Crystal	Symmetry	Theory	High-frequency dielectric constant
tetragonal Ca3GeS5	I4/mcm, #140	ML-HSE	5.2
monoclinic Ra2Sn3O8	C2/m, #12	ML-HSE	3.4
orthorhombic CrPO4	Pnma, #62	ML-r²SCAN+U and HSE06	3.4
rhombohedral CHN5O2	R3c, #161	ML-HSE	2.5
KGa9Sn2O16	Pnn2	ML-HSE	3.3
triclinic Li3Ta3TeO12	P1, #1	ML-r²SCAN	4.5
orthorhombic ordered TiPdSe0.75S2.25	Pbcn, #60	ML-HSE	11
YHf6N9	R-3	ML-HSE	6.8